Machine-learning estimates, not calculations

ML-r2SCAN+rVV10 run on hexagonal Co(10-11)/FeNi₃(110) junction finished: interfacial work of separation = 4.5 J/m2
ML-r2SCAN+rVV10 run on I4/m Nb5Se4(100) on Pm-3m YAg(110) finished: interfacial work of separation = 1.2 J/m2
ML-r2SCAN+rVV10 run on Pt(100)/CuAl(001) junction finished: interfacial work of separation = 5.7 J/m2
ML-r2SCAN+rVV10 run on LaMg₂(100)/monoclinic Ga₂O₃(100) junction (remark: this method failed a lab check: work of separation) finished: interfacial work of separation = 1.2 J/m2
ML-r2SCAN+rVV10 run on Cu(110)/YNiSb(110) junction (remark: this method failed a lab check: work of separation) finished: interfacial work of separation = 2.6 J/m2
ML-r2SCAN+rVV10 run on TaN(10-10) [P-6m2]/In(110) junction finished: interfacial work of separation = 1.2 J/m2
ML-r2SCAN+rVV10 run on TaN(10-10) [P-6m2]/Ge(100) junction (remark: this method failed a lab check: work of separation) finished: interfacial work of separation = 1.6 J/m2
ML-r2SCAN+rVV10 run on Co₂Al₉(101)/Hf₂N₂S(0001) junction (remark: this method failed a lab check: work of separation) finished: interfacial work of separation = 2 J/m2
ML-r2SCAN+rVV10 run on VIr₃(111)/Hf₂Ge(112) junction finished: interfacial work of separation = 4.6 J/m2
ML-r2SCAN+rVV10 run on Fm-3m ThN(100) on Pm-3m TiTc(110) finished: interfacial work of separation = 2.6 J/m2
ML-r2SCAN+rVV10 run on ZrAl₃(101)/Cu(110) junction finished: interfacial work of separation = 3.5 J/m2
ML-r2SCAN+rVV10 run on B-ended ZrB₂(0001)–Pb(001) interface (remark: this method has passed no lab check, and failed one on pairs that react) finished: interfacial work of separation = 2.1 J/m2
ML-r2SCAN+rVV10 run on CuAl₂(101)/Au(111) junction finished: interfacial work of separation = 2.6 J/m2
ML-r2SCAN+rVV10 run on PtSb(10-11)/PtS(100) junction (remark: this method failed a lab check: work of separation) finished: interfacial work of separation = 1.9 J/m2
ML-r2SCAN+rVV10 run on Nb₄N₅(100)/Ba₂Nb₅O₉(001) junction finished: interfacial work of separation = 1.8 J/m2
ML-r2SCAN+rVV10 run on CuSe₂(101)/NbIr₃(100) junction finished: interfacial work of separation = 3.4 J/m2
ML-r2SCAN+rVV10 run on I41md TaAs(103) on Pm-3m BaMoO3(110) finished: interfacial work of separation = 1 J/m2
ML-r2SCAN+rVV10 run on In(101)/Fe₃Al(110) junction finished: interfacial work of separation = 2.2 J/m2
ML-r2SCAN+rVV10 run on rutile-type GeO₂(101)–Hf(0001) interface (remark: this method failed a lab check: a work of adhesion's change between two substrates) finished: interfacial work of separation = 6.5 J/m2
ML-r2SCAN+rVV10 run on KCl(110)–CuPd(110) interface (remark: this method failed a lab check: a work of adhesion's change between two substrates) finished: interfacial work of separation = 0.6 J/m2
ML-r2SCAN+rVV10 run on Cu₂O(111)/BaHCl(001) junction finished: interfacial work of separation = 0.7 J/m2
ML-r2SCAN+rVV10 run on KMgF₃(110)–CuPd(110) interface (remark: this method failed a lab check: a work of adhesion's change between two substrates) finished: interfacial work of separation = 0.5 J/m2
ML-r2SCAN+rVV10 run on C2/m NbAs2(20-1) on Fm-3m TaN(100) finished: interfacial work of separation = 2.2 J/m2
ML-r2SCAN+rVV10 run on cubic ZnS(110)/K₂S(110) junction finished: interfacial work of separation = 0.7 J/m2
ML-r2SCAN+rVV10 run on triclinic HfZrO₄(001) [baddeleyite (001)]/LiCl(100) junction finished: interfacial work of separation = 1.1 J/m2
ML-r2SCAN+rVV10 run on HfRu(111)/Ar(111) junction (remark: this method failed a lab check: work of separation) finished: interfacial work of separation = 0.2 J/m2
ML-r2SCAN+rVV10 run on AlSb(110)/AgInS₂(101) junction finished: interfacial work of separation = 0.9 J/m2
ML-r2SCAN+rVV10 run on I-42m V3S(101) on Cmcm NiB(110) finished: interfacial work of separation = 4.2 J/m2
ML-r2SCAN+rVV10 run on Tc(0001)/Pt₃Ge₂(001) junction finished: interfacial work of separation = 3.2 J/m2
ML-r2SCAN+rVV10 run on B₁₃C₂(01-15)/ScSb(100) junction finished: interfacial work of separation = 2 J/m2
ML-r2SCAN+rVV10 run on Pm-3m ThTe(111) on P-31m Ta2N(10-10) finished: interfacial work of separation = 3 J/m2
ML-r2SCAN+rVV10 run on Fm-3m Pd(111) on R-3m SrNiF6(11-20) (remark: this method failed a lab check: work of separation) finished: interfacial work of separation = 1.3 J/m2